Estimated by a model fitted to DFT

TaAs(101) deposited on ScSi(001) by estimated r2SCAN+rVV10 -> work of separation 2.2 J/m2
Fd-3m MgCu2(110) on R-3m Y2C(10-14) by estimated r2SCAN+rVV10 -> work of separation 2.5 J/m2
TiGa<sub>3</sub>(001) deposited on ScGe<sub>2</sub>(001) by estimated r2SCAN+rVV10 -> work of separation 2.7 J/m2
Au(110) deposited on hexagonal ZnS(10-10) by estimated r2SCAN+rVV10 (remark: this method failed a lab check: work of separation) -> work of separation 1 J/m2